## SrPtS3(110) surface in C2221, #20, from the bulk band edges
ML-DFT-r2SCAN results
E_vac − E_VBM: 5.34 eV